Surrogate-model predictions

According to ML-HSE06, Cr on the Si site paired with a Si vacancy with charge -1 in SiC (3C) has a migration energy of 4.57 eV.
According to surrogate HSE06, Nb occupying one Hf site immediately neighbouring Al at a site normally held by Hf in o-HfO2 (space group Pca21) has a binding energy (positive if they attract) (Fermi level at mid-gap) of 0.41 eV.